{"compound": "Ca3Hf2S7", "space_group": "Imm2", "system": "(013) surface, from the bulk band edges", "method": "ML-r²SCAN+rVV10", "ionisation energy [eV]": 5.59}
{"compound": "YxBi1−xScO3 (x = 0.5)/CaSnO3, coherently strained to (001)-oriented GdScO3", "method": "an ML model of a dielectric-dependent hybrid+SOC", "remark": "this method failed a lab check", "conduction band offset E_c(CaSnO3) − E_c(Y0.5Bi0.5ScO3) [eV]": -1.06}
{"compound": "tetragonal Pt", "space_group": "I4/mmm", "system": "Si in dilute solid solution", "method": "ML-r2SCAN", "enthalpy of solution from the pure element [eV]": -1.51}
{"compound": "monolayer MoSe2 on Pb(100)", "method": "ML-r²SCAN+rVV10", "unrelaxed W_sep [J m-2]": 0.38}
{"compound": "Cu3Au(111)–Si2N2O(010) (sinoite structure) interface", "method": "ML-r²SCAN+rVV10", "remark": "this method failed a lab check", "work of separation [J m-2]": 1.65}
{"compound": "Cu2WSe4", "space_group": "I-42m", "system": "C on Se's site", "method": "ML-r²SCAN+rVV10 with HSE06 band edges", "remark": "further charges may be stable", "(-1/0) charge transition level above the VBM [eV]": 1.04}
{"compound": "a-Hf0.85Mg0.15O1.85", "method": "ML-r2SCAN", "remark": "a learned potential made the glass", "static relative permittivity": 18.5}
{"compound": "tetragonal NbAs", "space_group": "I41md", "system": "Nb/As site exchange, charge: 0", "method": "ML-r2SCAN", "ΔE for site exchange of a nearby atom pair [eV]": 6.31}
{"compound": "trigonal Sb2S3", "space_group": "P-3", "method": "ML-r²SCAN+rVV10", "orientation-averaged linear expansion coefficient α(300 K) [ppm/K]": 16.9}
{"compound": "orthorhombic Gd6Zn24CuNi4", "space_group": "Aem2", "method": "ML-r2SCAN", "enthalpy of formation [eV per atom]": -0.34}
{"compound": "largely disordered AlPd gate on a-HfO2", "method": "ML-r2SCAN", "remark": "a learned potential made the glass", "rigid work of separation [J m-2]": 2.14}
{"compound": "C4H10CaBr8O6", "space_group": "P-1", "method": "ML-r²SCAN+rVV10", "enthalpy of formation [eV per atom]": -0.77}
{"compound": "SnGaHO3 in bilayer form", "method": "ML-r²SCAN+rVV10", "remark": "this method failed a lab check", "work of separation [J m-2]": 0.475}
{"compound": "Si/Zn0.5Mg0.5S0.5Se0.5 on Ge(110)", "method": "ML-HSE06+SOC", "remark": "this method failed a lab check", "conduction band offset E_c(Zn0.5Mg0.5S0.5Se0.5) − E_c(Si) [eV]": 0.38}
{"compound": "tetragonal Mn5PdTe8", "space_group": "P4/nmm", "method": "ML-r2SCAN", "predicted E_g [eV]": 0.00}
{"compound": "orthorhombic Ti6V10BiIr", "space_group": "Cmmm", "method": "ML-r2SCAN", "K_0 [GPa]": 133}
{"compound": "tetragonal Ti3Ga2", "space_group": "P4/mbm", "method": "ML-PBEsol+SOC", "intrinsic resistivity at 300 K [μΩ cm]": 89}
{"compound": "amorphous La44Al40Si10Ti6 oxide", "method": "ML-r2SCAN", "remark": "a learned potential made the glass", "ΔE_form [eV per atom]": -3.40}
{"compound": "MgRh on Ga2AsP(110)", "method": "ML-r²SCAN with HSE06 band edges", "remark": "this method failed a lab check", "E_c − E_F at the interface [eV]": 1.12}
{"compound": "orthorhombic Rb2CaP2O6(2 1 1)", "space_group": "Pmma", "system": "from the bulk band edges", "method": "ML-HSE06", "ionisation energy [eV]": 6.18}
{"compound": "hexagonal PtSn(10-11)/hexagonal GaN(10-10) Schottky contact", "method": "ML-r²SCAN+rVV10 with HSE06 band edges", "remark": "this method failed a lab check", "E_c − E_F at the interface [eV]": 1.45}
{"compound": "tetragonal YNiRuGa2", "space_group": "I-4m2", "method": "ML-r2SCAN", "plasma frequency ω_p [eV]": 4.23}
{"compound": "tetragonal Zr2Sc3Ta2SnTe10", "space_group": "P42/nnm", "method": "ML-HSE06 with spin-orbit coupling", "predicted E_g [eV]": 0.00}
{"compound": "amorphous P29Ge7Si11S53", "method": "ML-r²SCAN+rVV10", "remark": "a learned potential made the glass", "per-atom formation energy [eV per atom]": -0.29}